Predictions of a model fitted to DFT for materials that may not exist.

With ML-r2SCAN+rVV10 with HSE06 band edges, we obtain for ThNi₂(10-11)/Sr₃Ti₂O₇(001) (remark: this method failed a lab check) an electron barrier of 0.0 eV. Calculations on Fm-3m Ca(111) on Pm-3m BaZrO3(100), fit 3 with ML-r2SCAN+rVV10 with HSE06 band edges (remark: this method failed a lab check) yield an electron barrier of 0.1 eV. With ML-r2SCAN+rVV10 with HSE06 band edges, we obtain for cesium(100)/4H silicon carbide (10-10) (remark: this method failed a lab check) an electron barrier of 1.7 eV. With ML-r2SCAN+rVV10 with HSE06 band edges, we obtain for Pd₄Se(100)/zinc indium selenide (001), fit 2 (remark: this method failed a lab check) an electron barrier of 0.7 eV. Calculations on P4/mmm MnPt(110) on I41/amd HfSiO4(100) with ML-r2SCAN+rVV10 with HSE06 band edges (remark: this method failed a lab check) yield an electron barrier of 2.8 eV. With ML-r2SCAN+rVV10 with HSE06 band edges, we obtain for Fm-3m Al(100) on Pm-3m LaAlO3(110) (remark: this method failed a lab check) an electron barrier of 0.5 eV. With ML-r2SCAN+rVV10 with HSE06 band edges, we obtain for copper monotelluride (001)/silica(001) [I-42d] (remark: this method failed a lab check) an electron barrier of 3.2 eV. With ML-r2SCAN+rVV10 with HSE06 band edges, we obtain for niobium(110)/strontium sulfide (100) (remark: this method failed a lab check) an electron barrier of 0.2 eV. With ML-r2SCAN+rVV10 with HSE06 band edges, we obtain for TbHg(100)/tetragonal lead titanate (100), fit 2 (remark: this method failed a lab check; 4f levels left out) an electron barrier of 0.2 eV. With ML-r2SCAN+rVV10 with HSE06 band edges, we obtain for platinum(100)/magnesium silicon arsenide (110) (remark: this method failed a lab check) an electron barrier of 0.8 eV. With ML-r2SCAN+rVV10 with HSE06 band edges, we obtain for indium(101)/barium stannate (110) (remark: this method failed a lab check) an electron barrier of -0.5 eV. With ML-r2SCAN+rVV10 with HSE06 band edges, we obtain for nickel monosilicide (001)/Sr₄P₂O(101) (remark: this method failed a lab check) an electron barrier of 0.5 eV.